Neither calculated nor measured, every value below is a machine-learned model's estimate of what the named method would find. Some random noise has been added.

The predicted segregation energy per dopant atom for B substituting for Si at an interface site in the Ni2Si/SiGe(001) stack (remark: an idealized interface), using estimated r2SCAN, is -1.1 eV.
For one Nb atom in an interstitial position at the plane of contact between W (bcc) and Si(110) (remark: an idealized interface), estimated r2SCAN gives the segregation energy as -2.0 eV.
Estimated interface segregation energy (lowest-energy interface site minus semiconductor bulk site) for one Se atom in place of a host Ge atom at the interface of Ge(111) with an overlayer of PtGe2 (remark: an idealized interface) (estimated r2SCAN): -2.0 eV.
According to estimated r2SCAN, the minimum segregation energy (interface minus semiconductor interior, at the most favourable site) for an interface between Lu5Si3 and Ge(001) containing Sn at a site normally held by Ge (remark: an idealized interface) equals about -0.5 eV.
The estimated HSE06 value of the binding energy (separated minus paired, all defects neutral) for the Ru interstitial as a nearest neighbour of the C vacancy in 4H-SiC is 5.32 eV.
Estimated r2SCAN | the Er (hcp)/Si(001) heterointerface hosting an extra S atom between lattice sites (remark: an idealized interface) | interface segregation energy (referenced to the dopant inside the semiconductor, negative if the best interface site attracts it) | -6.7 eV
For reference, the estimated HSE06 binding energy (separated minus paired, all defects neutral) for monolayer MoSe2 containing Zn substituting for Mo and substitutional F on the Se site as nearest neighbours is 2.7 eV.
The trap binding energy (last interstitial only, all species neutral, positive if trapped) for the complex formed when an interstitial S atom joins a cluster of three Zn substituted next to a vacancy in Ge, according to estimated HSE06, is 4.9 eV.
If estimated r2SCAN is used for an interstitial Ni atom sitting between the Ir film and the Si(001) surface (remark: an idealized interface), the resulting minimum segregation energy (interface minus semiconductor interior, at the most favourable site) is about -1.8 eV.
Next is an interstitial Pt atom directly beside Pt occupying one Si site in SiC (F-43m), where estimated HSE06 puts the pair binding energy (energy of the isolated neutral defects minus that of the neutral pair) at about 3.4 eV.
Within estimated r2SCAN, the relaxed separation work for a film of Tl(0001) on sinoite-type Si2N2O(110) with O at an areal density of 3.0 nm^-2 at the interface (remark: not checked against measurements) comes to about 2.04 J/m².
Question: For the nearest-neighbour pair of an empty Zn lattice site and F at an interstitial site in zinc-blende ZnS, what is the neutral-pair binding energy in estimated HSE06? Answer: 1.9 eV.
The interfacial work of separation obtained with estimated r2SCAN for the interface between RuAl(110) and aluminium diboride-type YB2(10-11) containing B impurities at 2.1e14 cm⁻² (remark: not checked against measurements) is about 3.26 J/m².
Here the work of separation after relaxation for TiO2(110) (rutile structure) coated with Rh(001), with 6.5e14 B atoms per square centimetre at the boundary (remark: this method failed a lab check: a work of adhesion's change between two substrates) is given by estimated r2SCAN+rVV10 as about 1.39 J/m².
Estimated trap binding energy (last interstitial only, all species neutral, positive if trapped) for the defect in Si made by adding the Ta interstitial to the Al3V cluster (estimated HSE06): about 2.4 eV.
For the defect-pair binding energy for SiGe with the W_Si substitutional defect sitting right next to the Ba_Si substitutional defect (remark: all defects neutral), the estimated HSE06 value is 1.2 eV.
